Machine-learning estimates for possibly hypothetical materials (not first-principles results):

ML-HSE06 with spin–orbit coupling run on Zn0.4375Cd0.5625S0.25Te0.75/indium phosphide heterostructure, (001) orientation, at the in-plane lattice constant of GaAs (remark: this method failed a lab check) finished: hole barrier from the first layer into the second = 0.52 eV
ML-HSE06 with spin–orbit coupling run on Mg0.5Hg0.5Se/magnesium selenide heterostructure, (001) orientation, at the in-plane lattice constant of Zn0.125Cd0.875Se (remark: this method failed a lab check) finished: hole barrier from the first layer into the second = 0.70 eV
ML-HSE06 with spin–orbit coupling run on Al0.9375Ga0.0625As0.875P0.125/Al0.125Ga0.875As0.625P0.375 heterostructure, (001) orientation, at the in-plane lattice constant of GaAs (remark: this method failed a lab check) finished: hole barrier from the first layer into the second = -0.41 eV
ML-HSE06 with spin–orbit coupling run on Al0.8125In0.1875N/Ga0.625Al0.375N heterostructure, (0001) orientation, at the in-plane lattice constant of GaN (remark: this method failed a lab check) finished: hole barrier from the first layer into the second = -0.06 eV